Estimates, from a fitted model

For each compound: ML-estimated high-frequency relative permittivity; ML-estimated band gap E_g [eV]; ML-estimated volume per atom [Å³ per atom]; ML-estimated bulk modulus [GPa]; ML-estimated highest phonon frequency [cm⁻¹]
Li0.84Ag0.16GaSe2 [I-42d]: 5.5, 2.65, 23.0, 42.5, 370
La7BO12: 4.0, 5.20, 15.80, 122, 940
Ga2S2.98Li0.02: 5.4, 3.02, 21.5, 47.4, 420
ReF4: 2.8, 2.44, 13.35, 29.3, 720
Ti2MnF12: 2.5, 3.49, 13.35, 18.3, 770
BrO3: 3.5, 3.77, 15.82, 13.4, 980
PbI4 [Pa-3]: 6.8, 1.63, 43.9, 11.2, 150
Re0.27W0.73O3: 6.0, 1.93, 13.82, 127, 1000
Ru4Cl2O5: 10, 0.79, 13.50, 109, 690
LaCr4P3S12: 8, 1.25, 19.73, 47.9, 520
PO2: 2.6, 6.58, 13.53, 25.5, 1300
CdH2: 5.2, 3.41, 12.43, 28.4, 1400
Eu2S3: 7.9, 1.69, 22.3, 81, 280
GeO1.6Mn0.4: 4.5, 2.76, 14.07, 77, 720
Bi0.4Y0.6VO4 [I4_1/amd]: 4.6, 2.76, 13.70, 124, 900
Gd6SiO11: 3.9, 5.82, 13.94, 150, 830
Ge2SeSb2S4: 11, 1.51, 24.2, 32.4, 340
Pb0.33Sn0.67Te: 43, 0.09, 32.0, 40.7, 38
V2S3O14: 3.3, 2.48, 12.87, 25.5, 1400
Al0.1176B0.0024Ga0.38In0.5As [F-43m]: 11, 0.98, 25.0, 67, 380
CsSe3: 5.6, 1.62, 34.4, 12.0, 260
La2SCoO6: 4.0, 2.74, 13.11, 100, 950
RbNi2ClF8: 2.1, 4.12, 14.70, 28.8, 710
Sr0.6Ca1.4RuO4: 5.6, 0.83, 12.97, 124, 700
Sr2Mg2Fe12O22: 4.8, 1.98, 11.62, 151, 750
Al0.12In0.5Ga0.38Sb0.15P0.85: 10, 1.58, 23.9, 73, 420
Ca3Ti2O7: 4.7, 3.44, 11.87, 155, 790
SnZr0.09Ti0.91O3: 5.6, 1.92, 15.45, 25.8, 730
KAlRh4Se8: 11, 0.85, 21.3, 66, 350
LaTaZr0.1Ti0.9O6: 4.7, 3.70, 13.05, 135, 870
CrCa5S6: 4.8, 2.38, 22.3, 63, 330
Ba5NCl7: 3.1, 4.39, 30.7, 31.8, 350